{"compound": "ZnCaSi2O6", "space_group": "P-4m2, #115", "method": "ML-HSE06", "estimated electronic band gap [eV]": 5.71}